These calculated values have been blurred a little, so none is exact

tungstenite (WS2) (space group P63/mmc), tungsten divacancy (VW–VW) by approximate HSE06 (remark: v_W–v_W(-2) may not be converged) → binding energy (positive if they attract) (v_W(-1) + v_W(-1) → v_W–v_W(-2)) 1.74 eV
β-Ga2O3, Hf on the Ga site next to Ti on the Ga site (HfGa–TiGa) by approximate HSE06 → binding energy (positive if they attract) (between neutral defects) 0 eV
baddeleyite-type HfO2, Sn on the Hf site next to a native O interstitial (Sn_Hf–O_i) by approximate HSE06 → binding energy (positive if they attract) (Sn_Hf(0) + O_i(0) → Sn_Hf–O_i(0)) -0.16 eV
2H-MoS2 (space group P63/mmc), C on S's site next to interstitial H by approximate HSE06 → binding energy (positive if they attract) (C_S(-1) + H_i(0) → C_S–H_i(-1)) 3.48 eV
wurtzite AlN (space group P63mc), Be on Al's site next to Hf on Al's site by approximate HSE06 → binding energy (positive if they attract) (Be_Al(-1) + Hf_Al(+1) → Be_Al–Hf_Al(0)) 0.54 eV
wurtzite ZnO, Cl on the O site next to Mg on the Zn site (ClO–MgZn) by approximate HSE06 → binding energy (positive if they attract) (between neutral defects) 0.22 eV
diamond cubic Si, B–vacancy pair (BSi–VSi) by approximate HSE06 → binding energy (positive if they attract) (between neutral defects) 0.26 eV
zinc-blende SiGe (space group F-43m), vacancy of Ge next to a vacancy of Ge, an ordered alloy by approximate HSE06 (remark: v_Ge–v_Ge(-1) can rearrange into a lower defect; v_Ge(0) can rearrange into a lower defect; v_Ge(-1) can rearrange into a lower defect) → binding energy (positive if they attract) (v_Ge(-1) + v_Ge(0) → v_Ge–v_Ge(-1)) 1.69 eV
HfZrO4 (space group Pc), Ga on Hf's site next to La on Zr's site, an ordered alloy by approximate HSE06 (remark: the host may rearrange around Ga_Hf–La_Zr(0)) → binding energy (positive if they attract) (Ga_Hf(0) + La_Zr(0) → Ga_Hf–La_Zr(0)) 1.85 eV
theta-Al2O3, Mg on the Al site next to Mg on the Al site (MgAl–MgAl) by approximate HSE06 → binding energy (positive if they attract) (between neutral defects) 0.07 eV
baddeleyite (ZrO2), Mg on the Zr site next to N on the O site (MgZr–NO) by approximate HSE06 (remark: Mg_Zr–N_O(+5) has rearranged away from the named sites; Mg_Zr–N_O(+5) may not be converged) → binding energy (positive if they attract) (Mg_Zr(0) + N_O(+5) → Mg_Zr–N_O(+5)) 3.09 eV
wurtzite GaN (space group P63mc), Fe on Ga's site next to O on N's site by approximate HSE06 → binding energy (positive if they attract) (Fe_Ga(0) + O_N(+1) → Fe_Ga–O_N(+1)) -0.09 eV